Estimates, from a fitted model

# ML-estimated fundamental band gap [electronvolts]
Hg0.95Cd0.05AlSbS | 1.01
CsLa(SeO3)2 | 5.01
TlGdGeSe4 | 1.81
Ga2O9Sc4 | 5.60
TbCl2F | 6.57
BaPt(IO3)4 | 2.33
La3LiSiTe7 | 1.29
Mn0.09TePb0.91 | 0.40